# Learned estimates of DFT results for known or invented materials (not calculations)

formula	method	remark	result
amorphous Hf0.61Ta0.33P0.06Ox	ML-r2SCAN	a learned potential made the glass	static dielectric constant 17.2
BaSnO3(100) covered by TaS3(10-1)	ML-r2SCAN+rVV10	this method failed a lab check	work of separation 0.48 J/m^2
Zr3In gate electrode on a-ZrO2, with 4.5 O/nm² at the interface	ML-r2SCAN	a learned potential made the glass; this method failed a lab check	effective gate work function φ_m,eff 3.60 eV
amorphous Si0.6Sr0.35Y0.05Ox	ML-HSE06	a learned potential made the glass	predicted gap with tail states 5.44 eV